ML-DFT (r2SCAN) gives CaSc2Mg3 (P4/mmm, No. 123) a heat of formation of 0.0 eV atom⁻¹. ML-r2SCAN+rVV10 gives cubic MgSe2(110)/rhombohedral NiCl2(0001) (remark: this method failed a lab check) a W_sep of 0.2 J/m2. ML-r2SCAN+rVV10 predicts that the interface between Cu(111) and CaF2(111) (remark: this method failed a lab check) has a W_sep of 0.4 J/m2. ML-r2SCAN+U predicts that neutral V_Ti in TiPO3 (R-3, No. 148) (Ti-rich) has an E_form of 3.0 eV. ML-DFT (r2SCAN) predicts that a GeO2(0001) slab (P3221, No. 154) has an E_surf of 1.0 J/m2. ML-DFT (r2SCAN) predicts that WHf (Pmma, No. 51) has a bare plasma frequency ωpl of 5.2 eV. ML-r2SCAN with HSE06 band edges predicts that IrSn on F-terminated diamond(001) (remark: this method failed a lab check) has an electron Schottky barrier of 1.5 eV. ML-DFT (r2SCAN) predicts that Ir2ZnGeTe2Se2 (P-1) has a static relative permittivity of 21. ML-DFT (r2SCAN) gives K2CaP2O6 (C2/m, No. 12) a heat of formation of -2.6 eV atom⁻¹. ML-hybrid DFT (HSE06) predicts that terbium at the silver position in CaLaAgTe3 (P21/m) (remark: further charges may be stable; 4f levels left out) has a donor level (0/+) above Ev of 1.2 eV. ML-DFT (r2SCAN) gives Th5Mn3As4P4 (Immm, No. 71) (remark: without LO-TO splitting) a top zone-centre optical mode of 336 cm-1. ML-hybrid DFT (HSE06) gives ErCrO3 (Pnma, No. 62) (remark: 4f levels left out) an estimated band gap of 4.5 eV.